Neural-network predictions for real and hypothetical materials (not calculations):

InAlP (87.5% In)/Hg0.125Mg0.875S0.6875Te0.3125 interface grown on InP(001); ML-HSE06 with spin–orbit coupling (remark: this method failed a lab check); Ev(In0.875Al0.125P) - Ev(Hg0.125Mg0.875S0.6875Te0.3125): 0.38 eV
Ta3Th6C2N4F3 in I4/mmm; ML-r²SCAN; estimated bandgap: 0.00 eV
Ga in Fm-3m, dilute Pt solute; ML-r²SCAN; enthalpy of dissolution of the solute from its elemental form: -1.13 eV
TlGeAsO6 in P1; ML-HSE06; estimated bandgap: 2.37 eV
Hg4Zn12Te15Se in R3m; ML-HSEsol; heat of formation: -0.48 eV/atom
a-ZrO2-HfO2-SiO2 (molar ratio 52:25:23); ML-r²SCAN+rVV10 (remark: a learned potential made the glass); Young's modulus (Y): 120 GPa
Cr6Al2SrSi2C4 in C2; ML-r²SCAN; heat of formation: -0.11 eV/atom
Sc12ZnH2Au3C6 in P-1; ML-r²SCAN; modulus of rigidity: 52 GPa
Ca3Al2Sn3S12 in Ia-3d; ML-r²SCAN; modulus of rigidity: 28.4 GPa
Ti3Ag in contact with amorphous HfSiO4; ML-r²SCAN (remark: a learned potential made the glass); unrelaxed work of separation: 1.89 J/m²
Al3Sc(111) on a rock salt-type SrO(001) substrate; ML-r²SCAN+rVV10 (remark: this method failed a lab check); ideal work of separation (W_sep): 0.93 J/m²
Ta4CoP in I422; ML-r²SCAN; bare plasma frequency ωpl: 2.38 eV
Rb2CaH4(001) on top of rhombohedral Al2O3(11-23); ML-r²SCAN+rVV10 (remark: this method failed a lab check); separation work: 1.40 J/m²
AlGaAs2(001) covered by ScIn3; ML-r²SCAN; interfacial energy per unit area (γ_int): 0.23 J/m²
amorphous Sn43In38Ga11Ge8 oxide; ML-r²SCAN+rVV10 (remark: a learned potential made the glass); Young's modulus (Y): 116 GPa
Pmc21 AlInN2(010) [wurtzite (10-10)] on Fd-3m Si(100); ML-r²SCAN+rVV10 (remark: this method failed a lab check); separation work: 2.52 J/m²
Na5LiO5C in Pmm2; ML-HSE06; estimated bandgap: 3.99 eV
β-Al0.75In0.5Ga0.75O3/β-Al0.25Ga1.75O3 on β-Al0.75Ga1.25O3(010); an ML model of a dielectric-dependent hybrid with spin–orbit coupling (remark: this method failed a lab check); Ec(β-Al0.25Ga1.75O3) - Ec(β-Al0.75In0.5Ga0.75O3): 0.38 eV
film of VRh3(100) on CdAs2(110); ML-r²SCAN+rVV10 with HSE06 band edges (remark: this method failed a lab check); Schottky barrier to the conduction band: 0.09 eV
Na16CdO2C7N14 in C2/m; ML-r²SCAN+rVV10; estimated bandgap: 3.06 eV
ZnSe/SiGe (65.625% Ge) interface grown on GaAs(110); ML-HSE06 with spin–orbit coupling (remark: this method failed a lab check); Ev(ZnSe) - Ev(Si0.34375Ge0.65625): -1.34 eV
Zn2VHf (100) in Fm-3m; ML-r²SCAN; work function φ: 4.07 eV
Zn3MgHfP4S16 in P63/mmc; ML-r²SCAN; mean linear CTE at 300 K: 13.6 ×10⁻⁶ K⁻¹
ZnCu3La4 in Pmm2; ML-r²SCAN; bare plasma frequency ωpl: 3.08 eV